Estimates, from a fitted model

# ML-estimated band gap [eV]
Ba2ScGaO5 (barium scandium gallium oxide) = 4.64
InZnAsO = 1.00
KZn2BCl2S3 = 4.94
InGa(AgS2)2 = 2.24
SrTi(BO3)2 = 3.72
ZrIrP0.08Sb0.92 = 1.85
Al0.41In0.59P (aluminum indium phosphide) = 2.28
LuCuTe2 (Pnma) = 0.97